Values estimated by a neural network for possibly hypothetical materials (not calculations)

With ML-r2SCAN with HSE06's shift, we obtain for a-In2O3-Al2O3-HfO2 (33.3 mol% Al2O3 and 19.8 mol% HfO2, balance In2O3) (remark: a learned potential made the glass; this method failed a lab check) an estimated Tauc bandgap Eg of 3.2 eV.

Calculations on amorphous Ge4S75Si21 with ML-r2SCAN with HSE06's shift (remark: a learned potential made the glass; this method failed a lab check) yield an estimated Tauc bandgap Eg of 2.7 eV.

With ML-r2SCAN with HSE06's shift, we obtain for a-Hf0.53Sn0.47O0.44N1.04 (remark: a learned potential made the glass; this method failed a lab check) an estimated Tauc bandgap Eg of 2.4 eV.

Calculations on a-ZrO2-Al2O3-WO3-HfO2 (18.9 mol% WO3, 11.1 mol% Al2O3 and 6.7 mol% HfO2, balance ZrO2) with ML-r2SCAN with HSE06's shift (remark: a learned potential made the glass; this method failed a lab check) yield an estimated Tauc bandgap Eg of 4.3 eV.

Calculations on a-Te52Si30Se18 with ML-r2SCAN with HSE06's shift (remark: a learned potential made the glass; this method failed a lab check) yield an estimated Tauc bandgap Eg of 1.3 eV.

With ML-r2SCAN with HSE06's shift, we obtain for amorphous B64Cu24Si12 oxide (remark: a learned potential made the glass; this method failed a lab check) an estimated Tauc bandgap Eg of 4.9 eV.

Calculations on a-Al2O3-Ta2O5-HfO2 (29.7 mol% Ta2O5 and 19.8 mol% HfO2, balance Al2O3) with ML-r2SCAN with HSE06's shift (remark: a learned potential made the glass; this method failed a lab check) yield an estimated Tauc bandgap Eg of 5.0 eV.

Calculations on a-Si50W26Te24 with ML-r2SCAN with HSE06's shift (remark: a learned potential made the glass; this method failed a lab check) yield an estimated Tauc bandgap Eg of 1.6 eV.

With ML-r2SCAN with HSE06's shift, we obtain for a-MgO-Nb2O5 (28.2 mol% Nb2O5, balance MgO) (remark: a learned potential made the glass; this method failed a lab check) an estimated Tauc bandgap Eg of 4.4 eV.

With ML-r2SCAN with HSE06's shift, we obtain for amorphous Ba26Ti29Te45 (remark: a learned potential made the glass; this method failed a lab check) an estimated Tauc bandgap Eg of 2.0 eV.

With ML-r2SCAN with HSE06's shift, we obtain for amorphous Al46Ti33La21 oxide (remark: a learned potential made the glass; this method failed a lab check) an estimated Tauc bandgap Eg of 4.5 eV.

Calculations on a-HfSiAlOxNy (Hf:Si:Al = 40:31:29, O:N = 76:24) with ML-r2SCAN with HSE06's shift (remark: a learned potential made the glass; this method failed a lab check) yield an estimated Tauc bandgap Eg of 4.4 eV.

Calculations on a-Si0.6Al0.22La0.18O1.64N0.1 with ML-r2SCAN with HSE06's shift (remark: a learned potential made the glass; this method failed a lab check) yield an estimated Tauc bandgap Eg of 6.1 eV.

With ML-r2SCAN with HSE06's shift, we obtain for a-TeO2-La2O3-TiO2 (19 mol% La2O3 and 15.5 mol% TiO2, balance TeO2) (remark: a learned potential made the glass; this method failed a lab check) an estimated Tauc bandgap Eg of 3.8 eV.

Calculations on amorphous Nb45Se45Ta10 with ML-r2SCAN with HSE06's shift (remark: a learned potential made the glass; this method failed a lab check) yield an estimated Tauc bandgap Eg of 2.3 eV.

With ML-r2SCAN with HSE06's shift, we obtain for a-Si0.56Ca0.32Mg0.12O0.59N0.64 (remark: a learned potential made the glass; this method failed a lab check) an estimated Tauc bandgap Eg of 4.8 eV.

Calculations on amorphous Si71Mg24La5 oxynitride with 36% N with ML-r2SCAN with HSE06's shift (remark: a learned potential made the glass; this method failed a lab check) yield an estimated Tauc bandgap Eg of 5.4 eV.

Calculations on a-Si0.83B0.17O0.96N0.64 with ML-r2SCAN with HSE06's shift (remark: a learned potential made the glass; this method failed a lab check) yield an estimated Tauc bandgap Eg of 5.3 eV.

Calculations on a-La2O3-Nb2O5-Ta2O5 (26 mol% Nb2O5 and 13 mol% Ta2O5, balance La2O3) with ML-r2SCAN with HSE06's shift (remark: a learned potential made the glass; this method failed a lab check) yield an estimated Tauc bandgap Eg of 4.7 eV.

Calculations on a-Hf0.55Al0.45O0.91N0.58 with ML-r2SCAN with HSE06's shift (remark: a learned potential made the glass; this method failed a lab check) yield an estimated Tauc bandgap Eg of 3.8 eV.

With ML-r2SCAN with HSE06's shift, we obtain for a-SiO2-ZnO-WO3-Ga2O3 (29.8 mol% ZnO, 21 mol% WO3 and 10.5 mol% Ga2O3, balance SiO2) (remark: a learned potential made the glass; this method failed a lab check) an estimated Tauc bandgap Eg of 4.5 eV.

With ML-r2SCAN with HSE06's shift, we obtain for amorphous Si60Al24Mg16 oxide (remark: a learned potential made the glass; this method failed a lab check) an estimated Tauc bandgap Eg of 6.4 eV.

With ML-r2SCAN with HSE06's shift, we obtain for a-Al0.58Si0.42O0.44N0.85 (remark: a learned potential made the glass; this method failed a lab check) an estimated Tauc bandgap Eg of 4.6 eV.

With ML-r2SCAN with HSE06's shift, we obtain for a-Si0.52Ca0.33Y0.15O0.68N0.61 (remark: a learned potential made the glass; this method failed a lab check) an estimated Tauc bandgap Eg of 4.5 eV.

Calculations on a-Si0.87La0.13O0.53N0.94 with ML-r2SCAN with HSE06's shift (remark: a learned potential made the glass; this method failed a lab check) yield an estimated Tauc bandgap Eg of 4.7 eV.

With ML-r2SCAN with HSE06's shift, we obtain for a-La2O3-TiO2-Al2O3-CaO (28.8 mol% TiO2, 19.7 mol% CaO and 15.2 mol% Al2O3, balance La2O3) (remark: a learned potential made the glass; this method failed a lab check) an estimated Tauc bandgap Eg of 4.8 eV.

With ML-r2SCAN with HSE06's shift, we obtain for amorphous Si59Zn30Ta11 oxide (remark: a learned potential made the glass; this method failed a lab check) an estimated Tauc bandgap Eg of 5.1 eV.

Calculations on amorphous Ti42Nb23As20La15 oxide with ML-r2SCAN with HSE06's shift (remark: a learned potential made the glass; this method failed a lab check) yield an estimated Tauc bandgap Eg of 4.2 eV.

With ML-r2SCAN with HSE06's shift, we obtain for a-Te67As19In14 (remark: a learned potential made the glass; this method failed a lab check) an estimated Tauc bandgap Eg of 0.7 eV.

Calculations on a-Se46In21Ge20P13 with ML-r2SCAN with HSE06's shift (remark: a learned potential made the glass; this method failed a lab check) yield an estimated Tauc bandgap Eg of 1.0 eV.

Calculations on a-Se61S19Ge15Sn5 with ML-r2SCAN with HSE06's shift (remark: a learned potential made the glass; this method failed a lab check) yield an estimated Tauc bandgap Eg of 1.7 eV.

With ML-r2SCAN with HSE06's shift, we obtain for amorphous La57H43 oxide (remark: a learned potential made the glass; this method failed a lab check) an estimated Tauc bandgap Eg of 5.0 eV.